* K₂FeNp₃S₁₂ (space group P2₁, No. 4): ML-DFT (r2SCAN) estimated band gap with spin-orbit coupling 0.5 eV
* CaY₂Zn₃₃Pt₃ (space group C2/m, No. 12): ML-DFT (r2SCAN) interband ε2 (3 eV) 15